Surrogate-model predictions

ML-estimated HSE06 run on 4H-SiC [P63mc], Ag_Si-P_Si pair finished: equilibrium binding energy at mid-gap = 0.99 eV
ML-HSE06 run on monoclinic HfO2, Lu at a Hf site paired with a Ni atom at an interstitial site finished: reaction energy gain for Lu_Hf(-1) + Ni_i(-1) → Lu_Hf–Ni_i(-2) = 0.04 eV